Surrogate-model predictions

crystal	functional	remark	result
Pa-3 CuS2(100) on Fm-3m Co2FeAl(110)	ML-predicted r2SCAN+rVV10	-	ideal work of separation (W_sep) 2.2 J m-2
cubic BP(100) covered by fcc Cu(110)	ML-predicted r2SCAN+rVV10	this method failed a lab check: work of separation	ideal work of separation (W_sep) 3.1 J m-2
Fm-3m NaCl(110) on I-42d AgAlS2(103)	ML-predicted r2SCAN+rVV10	-	ideal work of separation (W_sep) 0.5 J m-2
wurtzite CuI(11-20) covered by cubic K2Se(110)	ML-predicted r2SCAN+rVV10	-	ideal work of separation (W_sep) 0.4 J m-2
rhombohedral GeSb2Te4(0001) covered by rhombohedral KPrO2(0001)	ML-predicted r2SCAN+rVV10	-	ideal work of separation (W_sep) 0.4 J m-2
P63/mmc La(0001) on P63/mmc Sr(10-11)	ML-predicted r2SCAN+rVV10	-	ideal work of separation (W_sep) 1.2 J m-2
NiAs-type RhTe(10-10) covered by fcc Pt(100)	ML-predicted r2SCAN+rVV10	-	ideal work of separation (W_sep) 2.4 J m-2
Cmcm NiB(111) on Fm-3m TiN(100)	ML-predicted r2SCAN+rVV10	-	ideal work of separation (W_sep) 1.9 J m-2
orthorhombic Ag2BaSnS4(010) covered by orthorhombic InS(010)	ML-predicted r2SCAN+rVV10	-	ideal work of separation (W_sep) 0.5 J m-2
Pb(001)/OsO2(110) (rutile structure)	ML-predicted r2SCAN+rVV10	this method has passed no lab check, and failed one on pairs that react	separation work 1.4 J m-2
cubic SiC2N4(100) covered by tetragonal BAsO4(100)	ML-predicted r2SCAN+rVV10	-	ideal work of separation (W_sep) 1.3 J m-2
Tl(0001) on La2SiO5(100) (X1 oxyorthosilicate structure)	ML-predicted r2SCAN+rVV10	this method failed a lab check: a work of adhesion's change between two substrates	separation work 0.6 J m-2
Pm-3m AuZn(100) on P63/mmc AuSn(0001)	ML-predicted r2SCAN+rVV10	-	ideal work of separation (W_sep) 2.3 J m-2
monoclinic MoO2(10-1) covered by hexagonal BaAg5(11-21)	ML-predicted r2SCAN+rVV10	-	ideal work of separation (W_sep) 1.3 J m-2
P4/mmm MnIr(112) on P-3m1 SrMg2As2(0001)	ML-predicted r2SCAN+rVV10	this method failed a lab check: work of separation	ideal work of separation (W_sep) 2.3 J m-2
P63/mmc AuSn(10-11) on Cmcm CaSO4(100)	ML-predicted r2SCAN+rVV10	this method failed a lab check: work of separation	ideal work of separation (W_sep) 0.4 J m-2
fcc Pt(111) covered by B2 TiRe(100)	ML-predicted r2SCAN+rVV10	-	ideal work of separation (W_sep) 5.6 J m-2
Fm-3m Pd(110) on P4/mbm Nb3B2(100)	ML-predicted r2SCAN+rVV10	-	ideal work of separation (W_sep) 5.5 J m-2
P-3m1 SrMg2N2(0001) on P63mc CdBr2(0001) [4H polytype]	ML-predicted r2SCAN+rVV10	-	ideal work of separation (W_sep) 0.3 J m-2
cubic HfO2(111) covered by trigonal Ac2O3(01-11)	ML-predicted r2SCAN+rVV10	-	ideal work of separation (W_sep) 1.4 J m-2
rock-salt LiI(100) covered by orthorhombic Cu3Sn(001)	ML-predicted r2SCAN+rVV10	this method failed a lab check: work of separation	ideal work of separation (W_sep) 0.3 J m-2
Cd(0001)/Zr-terminated CaZrO3(010) (orthorhombic perovskite structure)	ML-predicted r2SCAN+rVV10	this method failed a lab check: a work of adhesion's change between two substrates	separation work 0.7 J m-2
tetragonal CuInSe2(101) covered by tetragonal BaS3(101)	ML-predicted r2SCAN+rVV10	-	ideal work of separation (W_sep) 0.5 J m-2
SnSe(100) (Pnma) covered by rhombohedral RbSmSe2(10-14)	ML-predicted r2SCAN+rVV10	-	ideal work of separation (W_sep) 0.5 J m-2